Estimates, from a fitted model

For each compound: ML-estimated thermal conductivity [W/(cm K)]; ML-estimated bulk modulus [GPa]; ML-estimated Debye θ [kelvin]; ML-estimated volume per atom [Å³ per atom]
SrFe2As2Sn0.0142Ge0.0008 | 0.0257 64 261 19.07
rhombohedral Tl3AsTe3 (R3m) | 0.00374 18.1 97.2 32.5
Bi2Zn2Ca | 0.0209 47.2 186 27.2
BaCa3Sb4Ir2O18 | 0.0293 120 402 13.03
CdNi2Te3 | 0.125 63 202 21.9
NbZrAs | 0.140 152 375 18.06
Ba4DyB3O10 | 0.0150 76 335 15.19
CoGdO3 | 0.056 177 463 10.54
B5Co6 | 0.098 276 682 8.11
CrNiPb | 0.052 92 220 16.98
CaSiH6O6 | 0.0144 53 517 8.70
TbNaO | 0.143 52 295 19.46
W2Fe | 0.161 304 374 14.18
BaFe2O6 | 0.0417 87 358 13.47
Ge2Mn (P4332) | 0.106 92 384 15.09
AgYS2 | 0.0117 61 244 22.6
MgB2O4 | 0.144 174 909 8.57
SrH2O2 | 0.081 31.8 337 11.96
Sn0.97Ti0.03O2 | 0.56 211 555 11.81
MnO0.992Se0.008 | 0.077 152 508 11.08
Zr2Co3S7 | 0.0255 65 347 17.51
La2SeF4 | 0.0278 83 320 16.92
YSnTe3 | 0.0118 29.8 165 32.7
Ca2Se4Sn | 0.0134 35.2 210 29.1
Be2SrAs2 | 0.087 69 393 18.95
NiScAs | 0.054 129 431 15.41
Eu3Sb2O8 | 0.0318 115 340 14.43
ZrSeO5 | 0.0453 65 391 14.85
HfGaPt (Pnma) | 0.062 180 271 17.05
hexagonal Zn0.6Mg0.4Se (P6_3mc) | 0.0361 57 259 23.9
PtAg2Se3 | 0.0062 56 165 21.3
GaTe3 | 0.0112 24.5 178 31.7